Machine-learning estimates, not calculations

[surrogate r²SCAN+rVV10] Zr3Si(110) on top of HfMo2(110): work of separation = 4.55 J/m2
[surrogate r²SCAN+rVV10] Ti5Se4(110) on top of Au(111): work of separation = 1.32 J/m2
[surrogate r²SCAN+rVV10] CaZnF4(001) on top of Cs2ZrCl6(100): work of separation = 0.24 J/m2
[surrogate r²SCAN+rVV10] Sm2O2S(0001) on top of Ba3MgNb2O9(0001): work of separation = 1.09 J/m2
[surrogate r²SCAN+rVV10] Fm-3m Al(110) on P42/mnm MnF2(110) (remark: this method failed a lab check: work of separation): work of separation = 1.11 J/m2
[surrogate r²SCAN+rVV10] P6/mmm YB2(11-20) on Pm-3m FeNi3(110): work of separation = 3.11 J/m2
[surrogate r²SCAN+rVV10] ZnGa2S4(100) on top of B6O(01-12): work of separation = 1.74 J/m2
[surrogate r²SCAN+rVV10] TaAs2(10-1) on top of IrO2(101): work of separation = 1.94 J/m2
[surrogate r²SCAN+rVV10] LiBr(100) on top of LaTaO4(100): work of separation = 0.83 J/m2
[surrogate r²SCAN+rVV10] ScSe(100) on top of GaAs(100) (remark: this method failed a lab check: work of separation): work of separation = 1.24 J/m2
[surrogate r²SCAN+rVV10] Fm-3m Rh2P(100) on P6/mmm LaZn5(0001): work of separation = 4.09 J/m2
[surrogate r²SCAN+rVV10] tetragonal PbTiO3(100) on top of La2O2Te(102): work of separation = 1.61 J/m2
[surrogate r²SCAN+rVV10] Ga(001) on top of Y3TaO7(110) (remark: this method failed a lab check: work of separation): work of separation = 0.97 J/m2
[surrogate r²SCAN+rVV10] Sc(0001) on LaAlO3(10−10) (rhombohedral perovskite structure) (remark: this method failed a lab check: a work of adhesion's change between two substrates): work of separation = 2.59 J/m2
[surrogate r²SCAN+rVV10] TaNi2(112) on top of SnF4(001) (remark: this method failed a lab check: work of separation): work of separation = 1.89 J/m2
[surrogate r²SCAN+rVV10] AuSn(0001) on top of V3Si(111): work of separation = 3.31 J/m2
[surrogate r²SCAN+rVV10] rutile-type RuO2(101)/Tl(0001) interface (remark: this method has passed no lab check, and failed one on pairs that react): work of separation = 1.05 J/m2
[surrogate r²SCAN+rVV10] I41/amd MoB(001) on P63/mmc Hf(0001): work of separation = 5.02 J/m2
[surrogate r²SCAN+rVV10] ScTaO4(11-1) on top of NaF(100): work of separation = 0.48 J/m2
[surrogate r²SCAN+rVV10] P-3m1 HfS2(0001) on R-3m Ba3P2O8(0001): work of separation = 0.25 J/m2
[surrogate r²SCAN+rVV10] P21/m NbSe3(001) on P63/mmc V2AlC(0001): work of separation = 3.37 J/m2
[surrogate r²SCAN+rVV10] Sr2SnS4(100) on top of SrF2(110): work of separation = 0.63 J/m2
[surrogate r²SCAN+rVV10] Er(0001) on top of GeSb2Te4(0001) (remark: this method failed a lab check: work of separation): work of separation = 1.97 J/m2
[surrogate r²SCAN+rVV10] ScRh3(100) on top of BiCuS2(001) (remark: this method failed a lab check: work of separation): work of separation = 2.27 J/m2
[surrogate r²SCAN+rVV10] V(110) on top of Cu3Sn(100): work of separation = 3.98 J/m2
[surrogate r²SCAN+rVV10] B-type pentoxide-type Nb2O5(111)/Al(001) interface (remark: this method failed a lab check: a work of adhesion's change between two substrates): work of separation = 1.37 J/m2
[surrogate r²SCAN+rVV10] Ir2P(111) on top of Ta3N5(001) (remark: this method failed a lab check: work of separation): work of separation = 2.18 J/m2
[surrogate r²SCAN+rVV10] tetragonal BaTiO3(110) on top of InP(100): work of separation = 0.8 J/m2
[surrogate r²SCAN+rVV10] hexagonal Co(10-10) on top of TiAl3(101): work of separation = 3.75 J/m2
[surrogate r²SCAN+rVV10] Pm-3m MgPd(110) on Pm-3m HoHg(110): work of separation = 2.2 J/m2
[surrogate r²SCAN+rVV10] Ti4O5(001) on top of Fe3Al(100): work of separation = 3.95 J/m2
[surrogate r²SCAN+rVV10] HoRh(111) on top of Nb4N5(100): work of separation = 3.1 J/m2